Estimated by a model fitted to DFT

[ML-predicted HSE06] polar orthorhombic HfO2, lanthanum replacing a hafnium atom beside indium at a hafnium site (remark: shallow levels aren't counted): energy of the +2/+1 transition above the valence band top = 0.36 eV